Learned estimates of DFT results (not calculations)

Compound; Symmetry; Theory; Result
hexagonal BN(0001) with a tetragonal AlGaAs2(001) [zincblende (100)] overlayer; -; ML-r²SCAN+rVV10; shortest distance across 3.17 Å
Mo4NbCo; F-43m; ML-r2SCAN; rms Fermi velocity 4.10 ×10⁵ m/s